formula	symmetry	case	method	remark	result
HfCo3B5Ru2Pb	No. 150	(10-10) surface plane	ML-DFT (r2SCAN)	-	surface energy 1.92 J/m2
diamond(110) covered by PdZn	-	-	ML-DFT (r2SCAN)	-	interface energy 4.82 J/m²
NaCrMo2O8	P2/c	-	ML-r2SCAN+U and HSE06	-	static dielectric constant 11.0
MgInRbO3	No. 63	(101) surface plane	ML-r2SCAN+rVV10	-	surface energy 0.93 J/m2
NiCuAgF6	No. 2	-	ML-r2SCAN+U	without LO-TO splitting	highest zone-center phonon 485 cm-1
scandium digermanide	No. 63	Ge vacancy hopping, path: the easiest	ML-r2SCAN on a learned potential's paths	-	migration barrier 0.35 eV
AcAg2Bi2	P4/nmm	-	ML-r2SCAN+rVV10	-	formation energy -0.43 eV/atom
ordered CaTe0.25Se0.75	No. 160	neutral vacancy on the Te sublattice (V_Te), Te-rich	ML-r2SCAN+rVV10	-	formation energy 3.89 eV
In0.375Ga0.625As0.875Sb0.125/ZnSe heterojunction, strained to Zn0.6875Cd0.3125S (110)	-	-	ML-HSE06 + spin-orbit coupling	this method failed a lab check	electron barrier from the first layer into the second 0.47 eV
ordered Ba2Ca2Si0.5Ge0.5SbAs	No. 11	-	ML-r2SCAN+rVV10	without LO-TO splitting	highest zone-center phonon 302 cm-1
Bi2O5S	No. 39	Ca interstitial (Ca_i), in the growth that favours it most	ML-r2SCAN+rVV10 with HSE06 band edges	further charges may be stable	formation energy with Fermi level in mid gap 3.09 eV
copper(I) hexafluoroantimonate	No. 225	-	ML-DFT (r2SCAN)	-	plasma frequency 0.91 eV
non-crystalline 63.9Ta2O5·36.1MgO	-	-	ML-DFT (r2SCAN)	a learned potential made the glass	static dielectric constant 17.3
ordered Hf0.6Zr0.4AlBO5	No. 12	-	ML-DFT (r2SCAN)	without LO-TO splitting	highest zone-center phonon 1181 cm-1
Ir4U2Y3	No. 12	(20-1) surface plane	an ML model of the study of adsorption in HSE06+D4 (starting from r2SCAN+U's structures)	-	adsorption energy of NH3 by HSE06+D4 -0.95 eV
Si/Si0.46875Ge0.53125 heterojunction, strained to Ge (001)	-	-	ML-HSE06 + spin-orbit coupling	this method failed a lab check	hole barrier from the first layer into the second -0.25 eV